Properties predicted by machine learning (not first-principles results)

Task: estimate the ML-r²SCAN+rVV10 result for a CuZn(110)/Zr-terminated 211 MAX-type Zr2SnC(0001) stack (remark: this method failed a lab check).
Answer: work of separation 3.73 J/m²

Q: What does ML-r²SCAN+rVV10 with HSE06 band edges give for Sn(101)/MoTe2 monolayer (remark: this method failed a lab check)?
A: The electron barrier is 0.57 eV.

Task: estimate the ML-DFT-r2SCAN result for rhombohedral CaIr2Pt [R-3m].
Answer: predicted band gap 0.00 eV

Q: What does ML-DFT-HSE06 give for Y3NbO6 [Cmc21]?
A: The predicted band gap is 1.68 eV.

Q: What does ML-DFT-r2SCAN give for the (100) surface of Zr3Zn [Pm-3n]?
A: The surface energy is 1.77 J/m².

Task: estimate the ML-DFT-HSE06 result for the tetragonal CaGa2GeN4(001) surface [I-42m] (from the bulk band edges).
Answer: ionization energy 4.84 eV

Q: What does ML-r²SCAN+rVV10 with HSE06 band edges give for the Nb(110) (Im-3m)/GaSb(100) (F-43m) interface, fit 4 (remark: this method failed a lab check)?
A: The electron barrier is 0.58 eV.

Task: estimate the ML-r²SCAN+rVV10 result for glassy Ga0.79Sn0.21O1.6 (remark: a learned potential made the glass).
Answer: density 5.65 g/cm³

Task: estimate the ML-r²SCAN+rVV10 result for PtTe/MoSe2 monolayer.
Answer: unrelaxed work of separation 0.33 J/m²

Task: estimate the ML-DFT-r2SCAN result for GaN(000-1) covered by Hf5Si3.
Answer: interface energy 0.31 J/m²

Q: What does ML-r²SCAN+rVV10 give for glassy Si0.57Y0.19La0.16Na0.08O1.7 (remark: a learned potential made the glass)?
A: The formation energy is -3.27 eV/atom.

Q: What does ML-HSE06, on the structure from r²SCAN+rVV10 give for monoclinic sodium oxide [C2/m]?
A: The electronic permittivity in HSE06 is 2.62.

Task: estimate the ML-r²SCAN and r²SCAN+rVV10 result for tetragonal Rb3Mg2Cl7 [I4/mmm].
Answer: electronic permittivity 2.59

Q: What does ML-DFT-PBEsol give for orthorhombic LiLaY7Ag7O24 [Pbcm]?
A: The bulk modulus is 137 GPa.

Q: What does ML-r²SCAN+rVV10 with HSE06 band edges give for a Cu2WS4(001) (I-42m)/GeTe(111) (Fm-3m) junction?
A: The valence offset (film less substrate) is -1.91 eV.

Task: estimate the ML-DFT-r2SCAN result for orthorhombic SrCaScIrRh2O12 [Cmmm].
Answer: formation energy -1.75 eV per atom